## Ti2PdSn [P4/mmm]
ML-r2SCAN results
formation energy: -0.48 eV/atom

## MgBeS2 [Cm]
ML-HSE06 results
high-frequency relative permittivity: 4.28

## rhombohedral Pb<sub>4</sub>SnS<sub>5</sub> [R-3m]
ML-r2SCAN results
effective mass of holes: 0.154 m₀

## non-crystalline Se<sub>77</sub>Si<sub>23</sub>
ML-r²SCAN+D3 results
remark: a learned potential made the glass
estimated gap without tail states: 2.04 eV

## CuSc2Ga [Fm-3m], (331) surface
ML-r2SCAN results
work function Φ: 3.54 eV

## PbZrO<sub>3</sub>/KTaO<sub>3</sub> interface, (001) orientation, at the in-plane lattice constant of K<sub>0.5</sub>Ag<sub>0.5</sub>NbO<sub>3</sub>
an ML model of a dielectric-dependent hybrid + SOC results
remark: this method failed a lab check
conduction band offset (KTaO<sub>3</sub> relative to PbZrO<sub>3</sub>): -0.44 eV

## cubic Ga<sub>4</sub>SnS<sub>4</sub> [Pa-3]
ML-r²SCAN, averaged at 300 K, over all directions results
average effective mass of holes: 1.17 m₀

## Re3Co on amorphous SiO2
ML-r2SCAN results
remark: a learned potential made the glass
unrelaxed interfacial separation energy per unit area: 1.25 J m⁻²